Surrogate-model predictions (not calculations).

[ML-r²SCAN+rVV10] In0.66Mg0.34O1.33 glass (remark: a learned potential made the glass): density = 5.89 g/cm³
[ML-r²SCAN+rVV10] amorphous Si32La28Zr23Sr17 oxide (remark: a learned potential made the glass): density = 4.69 g/cm³